These notes report only estimates from a machine-learned model of what the named methods would give, not calculations or measurements. Some random noise has been added.

ML-r2SCAN segregation energy per dopant atom for an interface between ZrVSi (relaxed from COD 9008332) and Ge(110) containing Hf at an interstitial site (remark: an idealized interface): -3.6 eV.
For the binding energy (cost of moving the two defects far apart, all species neutral) of the nearest-neighbour pair of a single Pt atom replacing Si and an interstitial Ru atom in zircon, ZrSiO4, ML-HSE06 yields 5.4 eV.
For the relaxed adhesion energy (work per area to split the interface, minimized over which surface keeps the impurity) of Al(111) bonded to TiSi-ended Mn5Si3-type Ti5Si3(0001) with B at a dose of 1.3e15 cm^-2 in between (remark: this method has passed no lab check, and failed one on pairs that react), ML-r2SCAN+rVV10 yields 2.4 J/m2.
Modelling the 1NN complex of a substitutional Si atom with an extra Mo atom between lattice sites in C with ML-HSE06, one finds that the binding energy (cost of moving the two defects far apart, all species neutral) is -0.3 eV.
For substitutional Re on the Zn site as a nearest neighbour of Al at an interstitial site in ZnSe (remark: all defects neutral), ML-HSE06 gives the pairwise binding energy as 2.7 eV.
For a system consisting of an interface holding 12.1 atoms/nm² of S between RuAl(110) and rock salt-type TiC(001) (remark: not checked against measurements), the ML-r2SCAN relaxed interfacial work of separation is 1.35 J/m2.
Property: neutral complex binding energy; system: orthorhombic Si2N2O containing the Zr interstitial and a single Ta atom replacing Si as nearest neighbours; ML-HSE06 value: about 1.4 eV.
ML-r2SCAN predicts the segregation energy for the Yb/Si(110) heterointerface hosting the Hf_i defect (remark: an idealized interface) to be about -2.8 eV.
For B occupying one Ge site at the Ge(001) face beneath a layer of CoSi (remark: an idealized interface), the best-site segregation energy expected from ML-r2SCAN is -0.7 eV.
Checked the ML-r2SCAN interfacial dopant segregation energy for a single Ag interstitial located at the SiGe(110)/YSi boundary (remark: an idealized interface) and got about -1.4 eV.
For an interface holding 6.2 N atoms per square nanometre between Mo(110) and FeSi-type CoSi(110) (remark: not checked against measurements), ML-r2SCAN gives the relaxed work of separation (impurity left on the energetically preferred surface) as 1.9 J/m².
